None of the values below was calculated or measured; each is a machine-learned estimate of what the named method would yield. Some random noise has been added.

The relaxed separation work (lower of the values for leaving the impurity on the film or on the substrate) obtained with surrogate r2SCAN+rVV10 for the Cu(001)/4H-type SiC(11-20) interface after the addition of 6.5 atoms/nm² of Mn (remark: this method failed its lab check) is 3.1 J/m2.
Q: What is the surrogate r2SCAN separation energy per unit area (after relaxation, impurity kept on the side that minimizes the energy) for Zn(0001) on TiO2(110) (rutile structure) with 6.5 atoms of Cr per square nanometre trapped beneath the film (remark: not checked against measurements)? A: about 1.7 J/m2.
Note on N-ended TaN(0001) (tungsten carbide structure) coated with Cu(111), with 1.9 S atoms per square nanometre at the boundary (remark: this method has passed no lab check, and failed one on pairs that react): relaxed work of separation (cost per unit area of detaching the film, with the impurity on the more favourable face) with surrogate r2SCAN+rVV10 is about 1.64 J/m².
Surrogate r2SCAN+rVV10 work of separation after relaxation for a layer of Cu(111) on a substrate of B-ended rhenium diboride-type ReB2(0001) with Ti impurities at 3.9e14 cm⁻² sandwiched between them (remark: this method has passed no lab check, and failed one on pairs that react): about 2.0 J/m2.
We report the surrogate r2SCAN+rVV10 relaxed interfacial work of separation for Sn(100) deposited over 9.2 atoms/nm² of B on ZnAl2O4(001) (spinel structure) (remark: this method failed a lab check: a work of adhesion's change between two substrates) as 1.1 J/m2.
For the Ag(001)/Ta2B(101) (CuAl2 structure) interface after the addition of P at 0.81 monolayer coverage (remark: not checked against measurements), the impurity-modified work of separation expected from surrogate r2SCAN is 0.7 J/m2.
As for aluminium diboride-type YB2(10-11) coated with Be(0001), with 0.28 ML of Mn at the boundary (remark: not checked against measurements), the work of separation (relaxed separated slabs minus the joined interface, per unit area, with the impurity on its preferred side) with surrogate r2SCAN comes out at 3.0 J/m2.
Note that the surrogate r2SCAN relaxed work of adhesion for K(110) deposited over an amount of Zr equivalent to 1.71 ML on TiSi(001) (FeB structure) (remark: not checked against measurements) is 0.6 J/m2.
With the surrogate r2SCAN functional, the work of separation (relaxed, with the impurity staying on whichever surface gives the lower energy) for Cu(111) in contact with Al-ended Nb2AlC(0001) (211 MAX structure) across an interface containing O at an areal density of 6.7 nm^-2 (remark: not checked against measurements) works out to 1.7 J/m2.
The predicted work of separation after relaxation for an overlayer of Pd(001) on rock salt-type CaO(001) with 1.1e15 atoms/cm² of C at the buried interface (remark: not checked against measurements), using surrogate r2SCAN, is 0.4 J/m2.
